Approximate values: calculated results with some random noise added.

Result for substitutional As on the N site at the Al0.25Ga0.75N/GaN(0001) interface (2D concentration of 2.85×10¹⁴ atoms per cm²), approximate r²SCAN level, segregation energy (from the interior of Al0.25Ga0.75N): about -0.40 eV.
According to approximate r²SCAN, the segregation energy (from the interior of Si0.5Ge0.5) for Al_Ge or Al_Si at the Si0.5Ge0.5/Ge(001) heterointerface (2D concentration of 0.78×10¹⁴ atoms per cm²) (remark: the alloy is an ordered stand-in) equals about -0.3 eV.
Based on approximate HSE, the segregation energy (from the interior of In0.5Al0.5As) for substitutional Se on the As site at the In0.5Al0.5As/In0.5Ga0.5As(001) interface (2D concentration of 1.44×10¹⁴ atoms per cm²) is estimated at -0.17 eV.
Going by approximate r²SCAN, the segregation energy (from the interior of GaN) for substitutional O on the N site at the AlN/GaN(0001) interface (2D concentration of 2.85×10¹⁴ atoms per cm²) should be about 0.10 eV.
Note on indium substituted for aluminum or gallium at the interface between Al0.5Ga0.5As and the GaAs(001) substrate (2D concentration of 0.78×10¹⁴ atoms per cm²): segregation energy (from the interior of GaAs) with approximate r²SCAN is 0.0 eV.
Within the approximate r²SCAN approximation, the segregation energy (from the interior of Ge) for interfacial O_i in GaAs/Ge(001) (2D concentration of 1.55×10¹⁴ atoms per cm²) (remark: a nearly equal site gives another shift) takes the value -0.08 eV.
Entry for Pb incorporated on Ge or Si sites at the boundary between the Si0.5Ge0.5 layer and the underlying Si(110) (2D concentration of 1.19×10¹⁴ atoms per cm²) (remark: the alloy is an ordered stand-in): approximate HSE segregation energy (from the interior of Si) = about 0.0 eV.
Approximate r²SCAN segregation energy (from the interior of Ge) for beryllium occupying Ge or Si lattice sites at the interface of germanium on (111)-oriented silicon (2D concentration of 1.95×10¹⁴ atoms per cm²): about 0.18 eV.
Property: segregation energy (from the interior of Si0.5Ge0.5); system: interfacial Cl_i in Si0.5Ge0.5/Ge(001) (2D concentration of 1.55×10¹⁴ atoms per cm²) (remark: the alloy is an ordered stand-in); approximate r²SCAN value: 0.0 eV.
Estimated segregation energy (from the interior of GaN) for substitutional Te on the N site at the AlN/GaN(0001) interface (2D concentration of 2.85×10¹⁴ atoms per cm²) (approximate r²SCAN): about -0.01 eV.
In the case of Sb in place of Ge or Si at the interface of Si0.5Ge0.5 on Si(001) (1.69×10¹⁴ per cm²) (remark: the alloy is an ordered stand-in), the segregation energy (from the interior of Si) from approximate r²SCAN is about 0.02 eV.
The approximate r²SCAN data give the segregation energy (from the interior of In0.25Ga0.75As) for substitutional Bi on the As site at the In0.25Ga0.75As/GaAs(001) interface (2D concentration of 1.56×10¹⁴ atoms per cm²) as about -0.01 eV.
For magnesium substituted for gallium or indium at the interface between In0.25Ga0.75N and the GaN(0001) substrate (2D concentration of 2.85×10¹⁴ atoms per cm²), the segregation energy (from the interior of GaN) expected from approximate HSE is about -0.14 eV.
